Surrogate-model predictions

estimated DFT-HSE06 run on 4H-silicon carbide, substitutional oxygen on the silicon site paired with substitutional sulfur on the carbon site finished: association energy (O_Si^0 + S_C^2+ → (O_Si–S_C)^2+, positive if bound) = 2.05 eV
ML-predicted DFT-HSE06 run on HfO2 (space group Pca21), B on Hf's site next to Ta on Hf's site finished: association energy (B_Hf^- + Ta_Hf^0 → (B_Hf–Ta_Hf)^-, positive if bound) = 0.3 eV
ML-predicted DFT-HSE06 run on zinc-blende InP (space group F-43m), Cd on In's site next to Re on In's site finished: association energy (neutral defects, positive if bound) = 1.39 eV
surrogate DFT-HSE06 run on zinc-blende ZnS, substitutional zirconium on the zinc site paired with a sulfur vacancy defect finished: association energy (Fermi level at the conduction band minimum, positive if bound) = 1.46 eV
estimated DFT-HSE06 run on quartz (silica) (space group P3221), substitutional nitrogen on the oxygen site paired with substitutional niobium on the silicon site finished: association energy (N_O^- + Nb_Si^+ → (N_O–Nb_Si)^0, positive if bound) = 2.29 eV
ML-estimated DFT-HSE06 run on diamond cubic silicon, substitutional arsenic paired with an interstitial cobalt atom finished: association energy (As_Si^+ + Co_i^0 → (As_Si–Co_i)^+, positive if bound) = -0.08 eV
estimated DFT-HSE06 run on rock-salt magnesium oxide, substitutional boron on the magnesium site paired with substitutional beryllium on the magnesium site finished: association energy (neutral defects, positive if bound) = 1.26 eV
surrogate DFT-HSE06 run on α-alumina, substitutional fluorine on the oxygen site paired with substitutional tin on the aluminum site finished: association energy (Fermi level at the valence band maximum, positive if bound) = -0.59 eV
ML-predicted DFT-HSE06 run on w-aluminum nitride, substitutional bromine on the nitrogen site paired with substitutional calcium on the aluminum site finished: association energy (Br_N^2+ + Ca_Al^- → (Br_N–Ca_Al)^+, positive if bound) = 1.4 eV
surrogate DFT-HSE06 run on rutile GeO2 (space group P42/mnm), Cd on Ge's site next to Y on Ge's site finished: association energy (Cd_Ge^- + Y_Ge^- → (Cd_Ge–Y_Ge)^2-, positive if bound) = -0.01 eV
ML-estimated DFT-HSE06 run on InGaZnO4 (space group P2/m), Ga on Zn's site next to In on Zn's site, an ordered alloy finished: association energy (neutral defects, positive if bound) = -0.37 eV
ML-estimated DFT-HSE06 run on diamond (carbon), substitutional beryllium paired with substitutional zirconium finished: association energy (Be_C^0 + Zr_C^0 → (Be_C–Zr_C)^0, positive if bound) = 4.81 eV
surrogate DFT-HSE06 run on beta-gallium oxide (space group C2/m), substitutional arsenic on the oxygen site paired with substitutional arsenic on the oxygen site finished: association energy (As_O^+ + As_O^3+ → (As_O–As_O)^4+, positive if bound) = 1.31 eV
ML-estimated DFT-HSE06 run on zinc-blende gallium phosphide, substitutional hafnium on the gallium site paired with substitutional tantalum on the gallium site finished: association energy (Hf_Ga^+ + Ta_Ga^2+ → (Hf_Ga–Ta_Ga)^3+, positive if bound) = -0.63 eV
surrogate DFT-HSE06 run on c-boron arsenide, substitutional silicon on the arsenic site paired with an interstitial iron atom finished: association energy (neutral defects, positive if bound) = 1.79 eV
ML-estimated DFT-HSE06 run on 2H-MoS2 (space group P63/mmc), Ca on Mo's site next to N on S's site finished: association energy (Ca_Mo^- + N_S^0 → (Ca_Mo–N_S)^-, positive if bound) = 0.86 eV
surrogate DFT-HSE06 run on cassiterite (tin dioxide), substitutional calcium on the tin site paired with substitutional silicon on the tin site finished: association energy (neutral defects, positive if bound) = 1.09 eV
ML-predicted DFT-HSE06 run on orthorhombic disilicon dinitride oxide (Si2N2O) (space group Cmc21), substitutional niobium on the silicon site paired with substitutional scandium on the silicon site finished: association energy (neutral defects, positive if bound) = 3.32 eV
ML-DFT-HSE06 run on 2H-tungsten diselenide (space group P63/mmc), substitutional beryllium on the tungsten site paired with substitutional rhenium on the tungsten site finished: association energy (Be_W^2- + Re_W^0 → (Be_W–Re_W)^2-, positive if bound) = 1.01 eV
ML-estimated DFT-HSE06 run on ceria (CeO2) (space group Fm-3m), substitutional indium on the cerium site paired with substitutional scandium on the cerium site finished: association energy (In_Ce^- + Sc_Ce^+ → (In_Ce–Sc_Ce)^0, positive if bound) = 0.81 eV
surrogate DFT-HSE06 run on β-silicon nitride, substitutional carbon on the nitrogen site paired with substitutional manganese on the silicon site finished: association energy (neutral defects, positive if bound) = 1.1 eV
surrogate DFT-HSE06 run on rhombohedral lanthanum aluminate (space group R-3c), substitutional beryllium on the lanthanum site paired with substitutional lutetium on the aluminum site finished: association energy (Be_La^+ + Lu_Al^+ → (Be_La–Lu_Al)^2+, positive if bound) = 1.05 eV
ML-DFT-HSE06 run on diamond-cubic germanium (space group Fd-3m), substitutional tungsten paired with an interstitial lithium atom finished: association energy (W_Ge^2+ + Li_i^+ → (W_Ge–Li_i)^3+, positive if bound) = -0.45 eV
ML-predicted DFT-HSE06 run on CuAu-I ordered InGaAs2, substitutional copper on the indium site paired with substitutional scandium on the gallium site, an ordered alloy finished: association energy (Cu_In^2- + Sc_Ga^0 → (Cu_In–Sc_Ga)^2-, positive if bound) = 0.06 eV
ML-estimated DFT-HSE06 run on rutile TiO2 (space group P42/mnm), In on Ti's site next to Li on Ti's site finished: association energy (In_Ti^+ + Li_Ti^- → (In_Ti–Li_Ti)^0, positive if bound) = 0.5 eV
ML-DFT-HSE06 run on zinc-blende SiGe, germanium on the silicon site paired with an interstitial copper atom, an ordered alloy finished: association energy (neutral defects, positive if bound) = 0.19 eV
ML-DFT-HSE06 run on cubic boron nitride, substitutional zinc on the boron site paired with an interstitial carbon atom finished: association energy (Fermi level at the valence band maximum, positive if bound) = 1.47 eV
ML-DFT-HSE06 run on cubic calcium fluoride (CaF2) (space group Fm-3m), fluorine on the calcium site paired with substitutional molybdenum on the calcium site finished: association energy (F_Ca^3- + Mo_Ca^- → (F_Ca–Mo_Ca)^4-, positive if bound) = 1.4 eV
surrogate DFT-HSE06 run on romarchite (tin monoxide), interstitial iron atom paired with an interstitial hydrogen atom finished: association energy (Fe_i^2+ + H_i^+ → (Fe_i–H_i)^3+, positive if bound) = -0.19 eV
surrogate DFT-HSE06 run on Cu2O (space group Pn-3m), Cl on O's site next to W on Cu's site finished: association energy (Cl_O^- + W_Cu^0 → (Cl_O–W_Cu)^-, positive if bound) = 0.51 eV
surrogate DFT-HSE06 run on A-type lanthanum oxide, substitutional magnesium on the lanthanum site paired with an interstitial chlorine atom finished: association energy (Mg_La^0 + Cl_i^+ → (Mg_La–Cl_i)^+, positive if bound) = 0.95 eV
ML-estimated DFT-HSE06 run on wurtzite ZnO (space group P63mc), Fe on Zn's site next to Se on O's site finished: association energy (Fe_Zn^+ + Se_O^0 → (Fe_Zn–Se_O)^+, positive if bound) = 0.27 eV